Surrogate-model predictions

compound & method & remark & work of separation [J/m²] \\
\hline
cubic V3Sn (100)/ζ-Fe2N-type W2C (111) & surrogate r²SCAN+rVV10 & - & 4.68 \\
Os (0001) on a B-terminated ScB2 (11−21) (aluminium diboride type) substrate & surrogate r²SCAN+rVV10 & this method has passed no lab check, and failed one on pairs that react & 4.94 \\
cubic BeSe (100)/anti-Ruddlesden-Popper Na4OI2 (001) & surrogate r²SCAN+rVV10 & - & 0.33 \\
cubic AgBr (100)/tetragonal La2O2Te (103) & surrogate r²SCAN+rVV10 & - & 0.84 \\